Rough figures, taken from calculations and perturbed at random.

For Ti on Hf's site next to interstitial H in HfO2 (Pca21), the Eb for neutral pair from neutral constituents (isolated defects minus complex) at the approximate HSE level of theory is 1.96 eV.
For S(As)–Vac(Ga) in zinc-blende AsGa (remark: v_Ga can rearrange into a lower defect), the Eb for neutral pair from neutral constituents (isolated defects minus complex) at the approximate HSE level of theory is 1.71 eV.
In this work, the Eb for neutral pair from neutral constituents (isolated defects minus complex) for Ga(In)–Zr(In) in bixbyite In₂O₃ at the approximate HSE level is about -0.17 eV.
Entry for Si(Ga)–Vac(As) in CuAu-type As₂GaIn (an ordered alloy): approximate HSE Eb for neutral pair from neutral constituents (isolated defects minus complex) = about 0.14 eV.
Evaluating the Eb for neutral pair from neutral constituents (isolated defects minus complex) for C(N)–Mg(B) in h-BN with approximate HSE gives about 0.14 eV.
Note on F(S)–P(S) in molybdenite (MoS₂) (P6₃/mmc): Eb for neutral pair from neutral constituents (isolated defects minus complex) with approximate HSE is about 0.73 eV.
Approximate HSE predicts the Eb for neutral pair from neutral constituents (isolated defects minus complex) for Pt(Si)–Sn(Si) in c-Si to be about 0.21 eV.
The approximate HSE Eb for neutral pair from neutral constituents (isolated defects minus complex) for Mg(Zn)–Oᵢ in GaInO₄Zn (P2/m, an ordered alloy) is -0.14 eV.
With exchange and correlation described by approximate HSE, the Eb for neutral pair from neutral constituents (isolated defects minus complex) for N on O's site next to a vacancy of O in rutile SnO2 (P42/mnm) is about 1.3 eV.
Density functional theory with approximate HSE puts the Eb for neutral pair from neutral constituents (isolated defects minus complex) for N on Se's site next to a vacancy of Se in 2H-WSe2 (P63/mmc) at 0.65 eV.
For Pt(Si)–Siᵢ in c-Si (remark: Pt_Si–Si_i(0) has rearranged away from the named sites), approximate HSE gives the Eb for neutral pair from neutral constituents (isolated defects minus complex) as 3.9 eV.
Property: Eb for neutral pair from neutral constituents (isolated defects minus complex); system: Be(Ga)–Fᵢ in wurtzite GaN (P6₃mc) (remark: Be_Ga–F_i can rearrange into a lower defect; F_i can rearrange into a lower defect); approximate HSE value: about 2.42 eV.
Property: Eb for neutral pair from neutral constituents (isolated defects minus complex); system: Ca on Hf's site next to interstitial F in monoclinic HfO2 (P21/c) (remark: Ca_Hf–F_i(-1) can rearrange into a lower defect; the host may rearrange around Ca_Hf–F_i(-1); Ca_Hf–F_i can rearrange into a lower defect; the host may rearrange around Ca_Hf(0); the host may rearrange around F_i(0); F_i can rearrange into a lower defect); approximate HSE value: 1.7 eV.
